# Estimates from a network trained on simulations for materials that may not exist (not first-principles results)

## tetragonal AlCu$_2$MgBa [I$\bar{4}$m2]
ML-r2SCAN meta-GGA results
shear modulus: 18 GPa

## tetragonal Ru$_2$Ti$_3$ [P4/mmm]
ML-DFT (PBEsol) results
shear modulus: 99 GPa

## tetragonal GaPdSr$_2$O$_2$ [P4/nmm]
ML-r2SCAN meta-GGA results
shear modulus: 47 GPa

## tetragonal Ga$_3$ZnAu$_2$ [P4/nmm]
ML-r2SCAN meta-GGA results
shear modulus: 16 GPa